Estimates from a network trained on simulations for materials that may not exist

Formula; Symmetry; Case; Method; Remark; Result
AcHfNbO6; P21/c; -; ML-PBE0; -; static relative permittivity 22.0
trigonal Hg₅S₆Zn; P31m, No. 157; (101̄0) surface plane; ML-r2SCAN meta-GGA; -; ionization energy 5.79 eV
orthorhombic CoMn₂O₅; Cmcm, No. 63; (0 0 1) surface plane; ML-r2SCAN meta-GGA; -; WF 5.22 eV
tetragonal Nb₃Ni₂Pd₁₆Pt₃; I4̄2d, No. 122; -; ML-DFT (PBEsol); -; bulk elastic modulus 221 GPa
amorphous Y₀.₅Si₀.₂₆Sc₀.₂₄O₁.₆₃; -; -; an ML model of a learned potential; -; density 4.24 g/cm^3
Tl(0001)/C-terminated MoC(0001) (tungsten carbide type) interface; -; -; ML-r2SCAN+rVV10; this method failed a lab check; work of interfacial separation per unit area 2.09 J/m²
SrPd2Cu3; C2/m; (100) surface; an ML model of the study of adsorption in HSE06 (starting from r2SCAN's structures); -; adsorption energy E_ads of OH calculated with the HSE06 hybrid functional -1.07 eV
AgTaO₃/BaSnO₃, strained to LaScO₃ (001); -; -; an ML model of a dielectric-dependent hybrid + spin-orbit coupling; this method failed a lab check; CBO (BaSnO₃ relative to AgTaO₃) -0.74 eV
tetragonal NdPb₂Sr₃Zn₃; P4mm, No. 99; -; ML-r2SCAN meta-GGA; -; bulk elastic modulus 38.0 GPa
Hf2Rh2H; Cmce; (111) surface; ML-DFT (PBEsol); -; γ_surf 1.85 J/m²
monoclinic CdNdPb₆RhTe₈; P2₁, No. 4; -; ML-r2SCAN meta-GGA; -; bulk elastic modulus 39.6 GPa
tetragonal AgInMg₂Te₄; I4̄2m, No. 121; -; ML-HSEsol; without LO-TO splitting; highest phonon wavenumber at q = 0 (without LO–TO splitting) 254 cm^-1